ML-DD-RSH-CAM gives a Nd_Zn center in HgZn2O3 [Imm2, #44] (remark: further charges may be stable; 4f levels left out) a (0/+1) CTL above the VBM of 1.5 eV.
ML-HSE06 gives a H_i center in ordered Hg0.5Cd0.5S [Pmn21, #31] (remark: further charges may be stable) a (0/+1) CTL above the VBM of 1.2 eV.
ML-r2SCAN+rVV10 with HSE06 band edges predicts that interstitial P in B2AsP [P-4m2] (remark: further charges may be stable) has a (0/+1) CTL above the VBM of 0.6 eV.
ML-r2SCAN with HSE06 band edges gives a Mn_i center in CuMg2GaS4 [I-42m, #121] (remark: further charges may be stable) a (0/+1) CTL above the VBM of 2.3 eV.
ML-HSE06 gives Co on Mg's site in CsMg3PTe2 [P42/mmc] (remark: further charges may be stable) a (0/+1) CTL above the VBM of 0.1 eV.
ML-HSE06 gives a V_Se center in FrNa2NbSe4 [I-42m, #121] (remark: further charges may be stable) a (0/+1) CTL above the VBM of 1.7 eV.
ML-DD-RSH-CAM predicts that a Mo_Zn center in Zn2MoO4 [P1, #1] (remark: further charges may be stable) has a (0/+1) CTL above the VBM of 1.7 eV.
ML-HSE06 predicts that an Y_Cd center in ordered Cd0.75Zn0.25Te [P-43m, #215] (remark: further charges may be stable) has a (0/+1) CTL above the VBM of 1.7 eV.
ML-r2SCAN+rVV10 with HSE06 band edges gives samarium incorporated on the germanium sublattice in rhombohedral MgGeTe$_2$ [R$\bar{3}$m] (remark: further charges may be stable; 4f levels left out) a (0/+1) CTL above the VBM of 0.6 eV.
ML-r2SCAN with HSE06 band edges gives an Y_i center in YAG [Ia-3d, #230] (remark: further charges may be stable) a (0/+1) CTL above the VBM of 5.9 eV.
ML-DD-RSH-CAM predicts that a V_O center in Lu2OCl4 [Pnna, #52] (remark: further charges may be stable) has a (0/+1) CTL above the VBM of 4.8 eV.
ML-HSE06 gives a Tb_P center in TbPS [Pnma, #62] (remark: further charges may be stable; 4f levels left out) a (0/+1) CTL above the VBM of 0.3 eV.
ML-r2SCAN with HSE06 band edges predicts that a N_O center in tetragonal erbium phosphate (remark: further charges may be stable; 4f levels left out) has a (0/+1) CTL above the VBM of 1.4 eV.
ML-HSE06 gives a V_Al center in CuBeAlO3 [P3m1, #156] (remark: further charges may be stable) a (0/+1) CTL above the VBM of 0.1 eV.
ML-HSE06 gives Ta on N's site in GaAlBN3 [Cc] (remark: further charges may be stable) a (0/+1) CTL above the VBM of 2.9 eV.
ML-r2SCAN with HSE06 band edges gives a Li_i center in lithium metavanadate [R-3, #148] (remark: further charges may be stable) a (0/+1) CTL above the VBM of 3.1 eV.